Estimates for ideal, clean interfaces

the cubic LaMg (100)/cubic BP (110) interface was studied in ML-r2SCAN+rVV10 (remark: this method failed a lab check: work of separation), where its W$_{sep}$ equals 2.33 J m⁻².
Ba(110) on TiO2(001) (anatase structure) was studied in ML-r2SCAN+rVV10 (remark: this method failed a lab check: a work of adhesion's change between two substrates), where its W$_{sep}$ equals 1.9 J m⁻².
Within ML-r2SCAN+rVV10, P63/mmc Mg(10-10) on Pnma BaCl2(001) (remark: this method failed a lab check: work of separation) is found to have a W$_{sep}$ of 0.34 J m⁻².
Within ML-r2SCAN+rVV10, the β′-TaRu (110)/L21 Co$_{2}$MnSn (100) interface is found to have a W$_{sep}$ of 4.95 J m⁻².
Within ML-r2SCAN+rVV10, the hexagonal Ti$_{3}$Se$_{4}$ (11$\bar{2}$0)/rock-salt PaN (100) interface is found to have a W$_{sep}$ of 1.3 J m⁻².
Within ML-r2SCAN+rVV10, the α-GaGeTe (0001)/SiO$_{2}$ (001) [I$\bar{4}$2d] interface is found to have a W$_{sep}$ of 0.3 J m⁻².
the rhombohedral TlBiS$_{2}$ (0001)/tetragonal BaS$_{3}$ (100) interface was studied in ML-r2SCAN+rVV10, where its W$_{sep}$ equals 0.44 J m⁻².
Os(0001) on MoC(10−10) (tungsten carbide structure) was studied in ML-r2SCAN+rVV10 (remark: this method has passed no lab check, and failed one on pairs that react), where its W$_{sep}$ equals 5.39 J m⁻².
the tetragonal HfO$_{2}$ (100)/rhombohedral RbErO$_{2}$ (10$\bar{1}$4) interface was studied in ML-r2SCAN+rVV10, where its W$_{sep}$ equals 1.64 J m⁻².
the pyrite-type PdAs$_{2}$ (100)/tetragonal CdSiAs$_{2}$ (101) interface was studied in ML-r2SCAN+rVV10 (remark: this method failed a lab check: work of separation), where its W$_{sep}$ equals 0.72 J m⁻².
Within ML-r2SCAN+rVV10, the hexagonal Ti (0001)/tetragonal CdGeAs$_{2}$ (100) interface (remark: this method failed a lab check: work of separation) is found to have a W$_{sep}$ of 3.22 J m⁻².
P42/mnm IrO2(110) on F-43m GaN(100) was studied in ML-r2SCAN+rVV10 (remark: this method failed a lab check: work of separation), where its W$_{sep}$ equals 4.48 J m⁻².
Within ML-r2SCAN+rVV10, the cubic PtAl (100)/monoclinic Nb$_{2}$Se (001) interface is found to have a W$_{sep}$ of 1.57 J m⁻².
R-3m Y2C(0001) on P63/mmc Lu(0001) was studied in ML-r2SCAN+rVV10, where its W$_{sep}$ equals 2.24 J m⁻².
R-3m PtCoO2(0001) on P-31c Ti6O(0001) was studied in ML-r2SCAN+rVV10, where its W$_{sep}$ equals 7.81 J m⁻².
Within ML-r2SCAN+rVV10, the NaCl-type ThSe (100)/monoclinic TiO (201) interface is found to have a W$_{sep}$ of 1.78 J m⁻².
the orthorhombic La$_{3}$TaO$_{7}$ (001)/cubic RbF (100) interface was studied in ML-r2SCAN+rVV10, where its W$_{sep}$ equals 0.54 J m⁻².
monoclinic PrCuS2(001) with a trigonal ZrSe2(0001) overlayer was studied in ML-r2SCAN+rVV10, where its W$_{sep}$ equals 0.35 J m⁻².
Within ML-r2SCAN+rVV10, the cubic Rb$_{2}$S (110)/perovskite GdGaO$_{3}$ (001) interface is found to have a W$_{sep}$ of 1 J m⁻².
Within ML-r2SCAN+rVV10, the cubic Ir (100)/cubic CsBr (100) interface (remark: this method failed a lab check: work of separation) is found to have a W$_{sep}$ of 0.71 J m⁻².
the cubic Pd$_{16}$S$_{7}$ (110)/orthorhombic Pd$_{2}$B (010) interface was studied in ML-r2SCAN+rVV10, where its W$_{sep}$ equals 3.28 J m⁻².
P63/mmc Ti3SiC2(10-12) on P21/c Co2Al9(001) was studied in ML-r2SCAN+rVV10, where its W$_{sep}$ equals 3.2 J m⁻².
Within ML-r2SCAN+rVV10, the B2 YAg (110)/γ-Sr$_{2}$GeSe$_{4}$ (010) interface (remark: this method failed a lab check: work of separation) is found to have a W$_{sep}$ of 1.54 J m⁻².
the cubic HoTe (100)/tetragonal Ga$_{2}$AsP (100) [zincblende (110)] interface was studied in ML-r2SCAN+rVV10 (remark: this method failed a lab check: work of separation), where its W$_{sep}$ equals 0.92 J m⁻².
Within ML-r2SCAN+rVV10, the hexagonal Tm (0001)/cubic SrPd$_{2}$ (111) interface is found to have a W$_{sep}$ of 2.54 J m⁻².
Within ML-r2SCAN+rVV10, the SnSe (100) [Pnma]/trigonal BaMg$_{2}$Bi$_{2}$ (10$\bar{1}$1) interface is found to have a W$_{sep}$ of 0.51 J m⁻².
Within ML-r2SCAN+rVV10, the L10 MnPt (110)/tetragonal AgInS$_{2}$ (110) interface (remark: this method failed a lab check: work of separation) is found to have a W$_{sep}$ of 1.66 J m⁻².
Within ML-r2SCAN+rVV10, Pnma Ca3SiO(100) on Cmce P(010) is found to have a W$_{sep}$ of 1.17 J m⁻².
Within ML-r2SCAN+rVV10, the tetragonal CuAl$_{2}$ (110)/rhombohedral Fe$_{2}$O$_{3}$ (0001) interface (remark: this method failed a lab check: work of separation) is found to have a W$_{sep}$ of 3.01 J m⁻².
the trigonal GaPO$_{4}$ (10$\bar{1}$0)/trigonal SiO$_{2}$ (10$\bar{1}$0) interface was studied in ML-r2SCAN+rVV10, where its W$_{sep}$ equals 2.47 J m⁻².
Within ML-r2SCAN+rVV10, the L12 Ni$_{3}$Si (111)/B2 YAg (100) interface is found to have a W$_{sep}$ of 3.51 J m⁻².
the orthorhombic Ag$_{2}$SO$_{4}$ (111)/cubic RbAu (110) interface was studied in ML-r2SCAN+rVV10, where its W$_{sep}$ equals 1.03 J m⁻².